Estimated by a model fitted to DFT

compound & method & remark & work of separation (WoS) [J m⁻²] \\
\hline
P-3m1 HfTe2(0001) on R-3m RbTmO2(0001) & estimated r2SCAN+rVV10 & this method failed a lab check: work of separation & 0.4 \\
Y$_{5}$Si$_{3}$(10$\bar{1}$0) [P6$_{3}$/mcm]/Ni$_{3}$Se$_{2}$(10$\bar{1}$1) [R32] junction & estimated r2SCAN+rVV10 & - & 2.4 \\
Fd-3m Pd13Te3(111) on Pm-3m Fe4N(111) & estimated r2SCAN+rVV10 & - & 3.5 \\
MoP$_{2}$(010) [Cmc2$_{1}$]/PbSe(100) [Fm$\bar{3}$m] junction & estimated r2SCAN+rVV10 & this method failed a lab check: work of separation & 0.6 \\
R-3m NaRhO2(10-14) on R-3m CuRhO2(01-12) & estimated r2SCAN+rVV10 & - & 2.5 \\
TaRu(101) [P4/mmm]/Ti$_{5}$Si$_{3}$(0001) [P6$_{3}$/mcm] junction & estimated r2SCAN+rVV10 & - & 4.1 \\
NdZn(110) [Pm$\bar{3}$m]/Ni$_{3}$N(11$\bar{2}$1) [P6$_{3}$22] junction & estimated r2SCAN+rVV10 & - & 3.3 \\
P63/mmc Mg(10-10) on Pnma BaI2(001) & estimated r2SCAN+rVV10 & this method failed a lab check: work of separation & 0.3 \\